{"compound": "amorphous B90Si10 oxide", "method": "ML-r2SCAN+rVV10", "remark": "a learned potential made the glass", "mass density (ρ) [g/cm^3]": 2.05}
{"compound": "orthorhombic Tl2Se2S", "space_group": "Cmc21", "system": "Vac_Se", "method": "ML-HSE", "remark": "further charges may be stable", "acceptor level (-/0) above E_v [eV]": 0.79}